ML-HSE06 + spin-orbit coupling predicts that the Ga₀.₁₈₇₅Al₀.₈₁₂₅N/In₀.₀₆₂₅Al₀.₃₁₂₅Ga₀.₆₂₅N heterojunction grown on AlN(0001) (remark: this method failed a lab check) has a barrier height for holes going from the first layer to the second layer of -0.66 eV.

ML-HSE06 + spin-orbit coupling predicts that the Ge₀.₇₁₈₇₅Si₀.₂₈₁₂₅/Ge₀.₅Si₀.₅ heterojunction grown on Si₀.₂₅Ge₀.₇₅(001) (remark: this method failed a lab check) has a barrier height for holes going from the first layer to the second layer of 0.14 eV.